Approximate values from a learned model for known or invented materials (not first-principles results).

With ML-RPBE, we obtain for the (11-2) surface of La₂OSc₂SiSn (C2/m) a RPBE adsorption energy of N of -1.66 eV.
With ML-DFT (r2SCAN), we obtain for CaOP₃ (Pm-3n) a G of 24.4 GPa.
With ML-DFT (r2SCAN), we obtain for ClI₅Zn₂ (C2/c) a B0 of 8.0 GPa.
Calculations on the (0001) surface of NbAg (P-3m1) with an ML model of the study of adsorption in HSE06+D4 (starting from r2SCAN's structures) yield a HSE06-D4 Ead of S of -0.46 eV.
With ML-DFT (r2SCAN), we obtain for CuHO₂Sr₂ (R-3m) an effective mass of electrons of 0.93 m₀.
Calculations on Nb₄S₉Ta₂Te₃ (P2/c) with ML-r2SCAN+rVV10 yield a ΔEf of -1.06 eV atom⁻¹.
With ML-r2SCAN with HSE06's shift, we obtain for amorphous Hf72Si18Zr10 oxynitride with 22% N (remark: a learned potential made the glass; this method failed a lab check) an estimated Tauc gap of 4.01 eV.
With ML-DFT (r2SCAN), we obtain for FeOs₂Sc (Fm-3m) a ρ(300 K) of 27.3 uOhm cm.
With ML-hybrid DFT (HSE06), we obtain for SiO₂–Y₂O₃–TiO₂ glass (87.8 mol% SiO₂, 5.8 mol% Y₂O₃, 6.3 mol% TiO₂) (remark: a learned potential made the glass) an estimated electronic gap counting tail states of 5.12 eV.
Calculations on a N atom occupying an O lattice site (N_O) in CaH₂O₇V₂ (C2/c) with ML-hybrid DFT (HSE06) (remark: further charges may be stable) yield an ε(0/+1) − Ev of 1.74 eV.
Calculations on the (100) surface of Al₆CeCu (P4/mmm) with ML-r2SCAN+rVV10 yield an E_surf of 1.27 J m⁻².
With ML-r2SCAN+rVV10 with HSE06 band edges, we obtain for Fm-3m Rb2TeCl6(110) on R3m InSe(0001) a VBM of Rb₂TeCl₆ relative to InSe of -1.31 eV.
With ML-DFT (r2SCAN), we obtain for Al₂Ca₆N (I4/mmm) a B0 of 37.7 GPa.
Calculations on Ca₁₆Ga₄GeO₂₇Zn₄ (P6₃mc) with ML-DFT (r2SCAN) yield a direction-averaged coefficient of linear thermal expansion (CLTE) at room temperature of 10.6 ppm/K.
Calculations on the (111) surface of Mn2Co4HgP (P4/mmm) with ML-DFT (r2SCAN) yield a vacuum work function of 4.22 eV.
With ML-r2SCAN+rVV10 with HSE06 band edges, we obtain for P42/mnm TaO2(110) on P63mc InN(10-10) (remark: this method failed a lab check) an Ec − EF at the interface of -0.77 eV.
With ML-DFT (r2SCAN), we obtain for O₅Sc₂Sr₂ (P4/mmm) a low-frequency dielectric constant of 28.0.
Calculations on Si₀.₆₈Al₀.₂₈Y₀.₀₄O₀.₉₂N₀.₆₁ glass with ML-hybrid DFT (HSE06) (remark: a learned potential made the glass) yield an estimated electronic gap counting tail states of 4.49 eV.
With ML-DFT (r2SCAN), we obtain for HfO₂–Al₂O₃–P₂O₅ glass (92.5 mol% HfO₂, 5.4 mol% Al₂O₃, 2.2 mol% P₂O₅) (remark: a learned potential made the glass) a dielectric constant κ (static) of 17.3.
Calculations on AlCu₂O₄Sc (P-3m1) with ML-DFT (r2SCAN) (remark: without LO-TO splitting) yield a highest phonon wavenumber at q = 0 (without LO–TO splitting) of 790 cm⁻¹.
Calculations on the (110) surface of YAs (F-43m) with ML-BEEF-vdW, on RPBE's structures yield a BEEF-vdW fluorine adsorption energy E_ads of -1.33 eV.
With ML-r2SCAN with HSE06 band edges, we obtain for Au₃In on top of H-terminated diamond (111) (remark: this method failed a lab check) an Ec − EF at the interface of 4.84 eV.
Calculations on Cu₆₇Ni₃₃ glass (at.%) with ML-DFT (r2SCAN) (remark: a learned potential made the glass) yield a ΔE_form of 0.13 eV atom⁻¹.
With ML-r2SCAN+rVV10 with HSE06 band edges, we obtain for the tetragonal HfO₂ (001)/Ge₂Sb₂Te₅ (0001) heterointerface a VBM of HfO₂ relative to Ge₂Sb₂Te₅ of -4.07 eV.
Calculations on a Li atom occupying a Zn lattice site (Li_Zn) in zinc tin antimonide (I-42d) with ML-DD-RSH-CAM (remark: further charges may be stable) yield an acceptor ionization energy (-1/0) of 0.00 eV.
Calculations on the (01-12) surface of CrGa₃O₈Zn₂ (R-3m) with ML-r2SCAN+U yield an E_surf of 1.52 J m⁻².
Calculations on Sc₂O₃–Al₂O₃–SiO₂ glass (36.7 mol% Sc₂O₃, 30 mol% Al₂O₃, 33.3 mol% SiO₂) with an ML model of a learned potential yield a specific mass of 3.18 g cm⁻³.
Calculations on MnIr (101)/La₄Ti₃O₁₂ (0001) with ML-r2SCAN+rVV10 with HSE06 band edges (remark: this method failed a lab check) yield an Ec − EF at the interface of 0.59 eV.
With ML-DFT (r2SCAN), we obtain for Mn₂OSn₂Ti₂ (I4/mmm) an estimated band-gap energy of 0.00 eV.
With ML-r2SCAN with HSE06 band edges, we obtain for CrB on top of GaAs (110) (remark: this method failed a lab check) an Ec − EF at the interface of 0.41 eV.
Calculations on the Li₂AgSb (110)/Cu₂HgSiSe₄ (110) heterointerface with ML-r2SCAN+rVV10 with HSE06 band edges yield a VBM of Li₂AgSb relative to Cu₂HgSiSe₄ of 1.39 eV.
With ML-DFT (r2SCAN), we obtain for amorphous Si64Y20Ta16 oxynitride with 30% N (remark: a learned potential made the glass) an energy of formation per atom of -2.46 eV atom⁻¹.